Estimated by a model fitted to DFT

Calculations on Cmcm SrSn(001) on R-3m RbLuO2(0001) with surrogate r2SCAN+rVV10 (remark: this method failed a lab check: work of separation) yield an interfacial work of separation of 0.31 J/m².
Calculations on cubic Cs(110)/trigonal SrMg₂As₂(0001) with surrogate r2SCAN+rVV10 (remark: this method failed a lab check: work of separation) yield an interfacial work of separation of 0.28 J/m².
With surrogate r2SCAN+rVV10, we obtain for hexagonal SrTa₄O₁₁(101̄2)/cubic CuI(110) an interfacial work of separation of 0.69 J/m².
Calculations on tetragonal TiAlN₂(001) [rock salt (100)]/tetragonal ZnIn₂Se₄(001) with surrogate r2SCAN+rVV10 (remark: this method failed a lab check: work of separation) yield an interfacial work of separation of 1.73 J/m².
Calculations on cubic Co₂MnGe(100)/cubic Pd₃Sn(100) with surrogate r2SCAN+rVV10 yield an interfacial work of separation of 4.63 J/m².
Calculations on cubic Rb₂PtCl₆(111)/cubic PbF₂(111) with surrogate r2SCAN+rVV10 yield an interfacial work of separation of 0.36 J/m².
Calculations on NiGe(111) with a W(110) overlayer with surrogate r2SCAN+rVV10 (remark: this method has passed no lab check, and failed one on pairs that react) yield an interfacial work of separation of 4.18 J/m².
Calculations on tetragonal Nb₄O₅(100)/cubic Li₂AgSb(110) with surrogate r2SCAN+rVV10 (remark: this method failed a lab check: work of separation) yield an interfacial work of separation of 2.04 J/m².
With surrogate r2SCAN+rVV10, we obtain for cubic SmRh(111)/hexagonal MoTe₂(0001) (remark: this method failed a lab check: work of separation) an interfacial work of separation of 1.36 J/m².
Calculations on tetragonal ZnSnSb₂(100)/trigonal CuScS₂(112̄0) with surrogate r2SCAN+rVV10 yield an interfacial work of separation of 0.58 J/m².
With surrogate r2SCAN+rVV10, we obtain for tetragonal NbPd₃(101)/cubic ScNiBi(100) (remark: this method failed a lab check: work of separation) an interfacial work of separation of 3.12 J/m².
With surrogate r2SCAN+rVV10, we obtain for cubic Cu(100)/cubic RuTe₂(100) (remark: this method failed a lab check: work of separation) an interfacial work of separation of 1.63 J/m².
Calculations on Pm-3m ThRh3(110) on Fd-3m ZnGa2O4(110) with surrogate r2SCAN+rVV10 (remark: this method failed a lab check: work of separation) yield an interfacial work of separation of 3.11 J/m².
Calculations on I4/mmm TiGa3(001) on Pnnm OsAs2(010) with surrogate r2SCAN+rVV10 (remark: this method failed a lab check: work of separation) yield an interfacial work of separation of 2.6 J/m².
Calculations on orthorhombic PtGe₂(110)/cubic LiF(100) with surrogate r2SCAN+rVV10 (remark: this method failed a lab check: work of separation) yield an interfacial work of separation of 0.21 J/m².
Calculations on LaInO₃(001) with an Ag(001) overlayer with surrogate r2SCAN+rVV10 (remark: this method failed a lab check: a work of adhesion's change between two substrates) yield an interfacial work of separation of 1 J/m².
With surrogate r2SCAN+rVV10, we obtain for tetragonal WSi₂(001)/cubic CaF₂(111) (remark: this method failed a lab check: work of separation) an interfacial work of separation of 0.53 J/m².
With surrogate r2SCAN+rVV10, we obtain for monoclinic ZrTe₃(001)/orthorhombic SrRuO₃(010) an interfacial work of separation of 0.94 J/m².
With surrogate r2SCAN+rVV10, we obtain for tetragonal Zr₃GeO₈(101)/orthorhombic FeAs₂(010) an interfacial work of separation of 0.74 J/m².
With surrogate r2SCAN+rVV10, we obtain for rhombohedral RbTmO₂(0001)/orthorhombic CsCuO(010) an interfacial work of separation of 0.63 J/m².
Calculations on hexagonal Ti₅Si₃(101̄0)/hexagonal Tc(101̄0) with surrogate r2SCAN+rVV10 yield an interfacial work of separation of 4.79 J/m².
With surrogate r2SCAN+rVV10, we obtain for cubic Ti₃AlC(111)/cubic SrS(100) (remark: this method failed a lab check: work of separation) an interfacial work of separation of 1.05 J/m².
With surrogate r2SCAN+rVV10, we obtain for tetragonal Sn(100)/cubic K₂SiF₆(110) (remark: this method failed a lab check: work of separation) an interfacial work of separation of 0.19 J/m².
Calculations on tetragonal NbGa₃(001)/cubic Au(111) with surrogate r2SCAN+rVV10 yield an interfacial work of separation of 2.52 J/m².
With surrogate r2SCAN+rVV10, we obtain for hexagonal WC(101̄0)/cubic TbHg(111) an interfacial work of separation of 3.42 J/m².
With surrogate r2SCAN+rVV10, we obtain for P-42m AgIn5Se8(001) on Fm-3m CoO(100) an interfacial work of separation of 0.77 J/m².
With surrogate r2SCAN+rVV10, we obtain for orthorhombic TaIrTe₄(001)/hexagonal Ti₅Si₃(0001) an interfacial work of separation of 1.67 J/m².
With surrogate r2SCAN+rVV10, we obtain for cubic TaIr₃(111)/trigonal MgO₂H₂(0001) (remark: this method failed a lab check: work of separation) an interfacial work of separation of 0.53 J/m².
Calculations on cubic Co₃O₄(110)/cubic BaSe(100) with surrogate r2SCAN+rVV10 yield an interfacial work of separation of 1.29 J/m².
With surrogate r2SCAN+rVV10, we obtain for hexagonal Lu(101̄0)/cubic LiF(100) (remark: this method failed a lab check: work of separation) an interfacial work of separation of 0.72 J/m².
With surrogate r2SCAN+rVV10, we obtain for tetragonal Sn(110)/cubic HfRu(100) an interfacial work of separation of 3.54 J/m².
With surrogate r2SCAN+rVV10, we obtain for P63/mmc NbSe2(0001) on C2/m BaBiO3(111) (remark: this method failed a lab check: work of separation) an interfacial work of separation of 0.58 J/m².